Task: estimate the ML-r²SCANh result for a neutral vacant selenium site (Va(Se)) in tetragonal CsLiSe₂Zn [I-4m2, #119] (Se-rich conditions).
Answer: E_f 3.82 eV

Task: estimate the ML-r²SCAN+rVV10 result for a neutral vacant nitrogen site (Va(N)) in rhombohedral NPr₂ [R-3m, #166] (N-rich conditions).
Answer: E_f 3.84 eV

Q: What does ML-DFT-r2SCAN give for a neutral Zn vacancy in YZrZnN [R-3m] (Zn-rich)?
A: The E_f is 1.42 eV.

Q: What does ML-DFT-r2SCAN give for a neutral vacant calcium site (Va(Ca)) in trigonal Ca₁₂Gd₆O₄₃P₈ [P-3c1, #165] (Ca-rich conditions)?
A: The E_f is 8.97 eV.

Q: What does ML-DFT-r2SCAN give for a neutral vacant platinum site (Va(Pt)) in hexagonal Pt₃Re₇ [P6₃mc, #186] (Pt-rich conditions)?
A: The E_f is 2.46 eV.

Task: estimate the ML-DFT-r2SCAN result for a neutral vacant nitrogen site (Va(N)) in monoclinic Ca₂N₃V₂ [C2/m, #12] (N-rich conditions).
Answer: E_f 3.58 eV

Q: What does ML-DFT-r2SCAN give for a neutral vacant lanthanum site (Va(La)) in tetragonal LaPd₁₂ [I4/mmm, #139] (La-rich conditions)?
A: The E_f is 6.08 eV.

Q: What does ML-DFT-r2SCAN give for a neutral Ti vacancy in Ti6Nb5Pt [Immm] (Ti-rich)?
A: The E_f is 2.26 eV.

Task: estimate the ML-r²SCAN+rVV10 result for a neutral vacant silver site (Va(Ag)) in tetragonal Ag₂CuS₄Sb [I-4, #82] (Ag-rich conditions).
Answer: E_f 0.59 eV

Q: What does ML-DFT-r2SCAN give for a neutral vacant cobalt site (Va(Co)) in orthorhombic Co₂FePt₂ [Pmma, #51] (Co-rich conditions)?
A: The E_f is 1.41 eV.

Q: What does ML-DFT-r2SCAN give for a neutral vacant iron site (Va(Fe)) in hexagonal Fe₃Ge₂Ni [P-6m2, #187] (Fe-rich conditions)?
A: The E_f is 0.48 eV.

Task: estimate the ML-r²SCAN+rVV10 result for a neutral vacant barium site (Va(Ba)) in orthorhombic Ba₂BiInTe₅ [Cmc2₁, #36] (Ba-rich conditions).
Answer: E_f 6.00 eV

Q: What does ML-DFT-r2SCAN give for a neutral La vacancy in La3In2Ge2 [Immm] (La-rich)?
A: The E_f is 3.06 eV.

Q: What does ML-r²SCAN+rVV10 give for a neutral vacant tellurium site (Va(Te)) in tetragonal AsTe₄YZn₄ [I4/m, #87] (Te-rich conditions)?
A: The E_f is 3.12 eV.

Q: What does ML-DFT-r2SCAN give for a neutral vacant zirconium site (Va(Zr)) in cubic B₆Ge₂Zr₂₁ [Fm-3m, #225] (Zr-rich conditions)?
A: The E_f is 1.11 eV.

Q: What does ML-DFT-r2SCAN give for a neutral vacant silicon site (Va(Si)) in hexagonal C₂SiZr₃ [P6₃/mmc, #194] (Si-rich conditions)?
A: The E_f is 1.81 eV.

Q: What does ML-DFT-r2SCAN give for a neutral vacant oxygen site (Va(O)) in monoclinic Bi₂Na₃₅O₃₂PtRu₇ [C2/m, #12] (O-rich conditions)?
A: The E_f is 3.46 eV.

Task: estimate the ML-DFT-r2SCAN result for a neutral vacant selenium site (Va(Se)) in cubic Be₁₂MoPtSe₃Si₈ [Pm-3m, #221] (Se-rich conditions).
Answer: E_f 3.07 eV

Q: What does ML-r²SCAN+D4 give for a neutral Na vacancy in Na8TiSb4 [Fd-3m] (Na-rich)?
A: The E_f is 1.43 eV.

Task: estimate the ML-DFT-r2SCAN result for a neutral vacant sulfur site (Va(S)) in hexagonal AgAlS₂ [P6₃/mmc, #194] (S-rich conditions).
Answer: E_f 2.66 eV

Task: estimate the ML-r²SCAN+U result for a neutral vacant oxygen site (Va(O)) in triclinic Fe₂GaInO₆ [P1, #1] (O-rich conditions).
Answer: E_f 4.00 eV

Q: What does ML-DFT-PBEsol give for a neutral vacant zinc site (Va(Zn)) in orthorhombic InPdZn [Cmcm, #63] (Zn-rich conditions)?
A: The E_f is 0.97 eV.

Task: estimate the ML-DFT-r2SCAN result for a neutral O vacancy in AgSb(SO4)2 [R-3] (O-rich).
Answer: E_f 2.16 eV

Q: What does ML-DFT-r2SCAN give for a neutral vacant rhodium site (Va(Rh)) in tetragonal Hf₂₀Rh₃Sb₁₅Zn₁₀ [P4/mmm, #123] (Rh-rich conditions)?
A: The E_f is 1.76 eV.

Task: estimate the ML-DFT-r2SCAN result for a neutral vacant gallium site (Va(Ga)) in rhombohedral GaRu₄Ti₃ [R-3m, #166] (Ga-rich conditions).
Answer: E_f 3.70 eV

Q: What does ML-DFT-r2SCAN give for a neutral vacant vanadium site (Va(V)) in triclinic F₅Ge₃O₂₀Pt₂V₅ [P-1, #2] (V-rich conditions)?
A: The E_f is 11.96 eV.

Task: estimate the ML-DFT-r2SCAN result for a neutral vacant selenium site (Va(Se)) in orthorhombic AsCuSe [Pnma, #62] (Se-rich conditions).
Answer: E_f 1.79 eV

Q: What does ML-r²SCAN+rVV10 give for a neutral vacant gold site (Va(Au)) in tetragonal AgAuCl₆Rb₂ [I4/mmm, #139] (Au-rich conditions)?
A: The E_f is 2.10 eV.

Q: What does ML-DFT-r2SCAN give for a neutral vacant sulfur site (Va(S)) in orthorhombic La₈O₉S₃ [C222, #21] (S-rich conditions)?
A: The E_f is 5.44 eV.

Task: estimate the ML-DFT-r2SCAN result for a neutral vacant mercury site (Va(Hg)) in monoclinic Ba₅Hg₂O₂Sb₄ [C2/m, #12] (Hg-rich conditions).
Answer: E_f 0.95 eV

Task: estimate the ML-DFT-r2SCAN result for a neutral vacant aluminum site (Va(Al)) in monoclinic AlAs₂Nb [P2₁/m, #11] (Al-rich conditions).
Answer: E_f 1.37 eV

Task: estimate the ML-DFT-r2SCAN result for a neutral vacant aluminum site (Va(Al)) in cubic AlCoMn₂ [F-43m, #216] (Al-rich conditions).
Answer: E_f 2.93 eV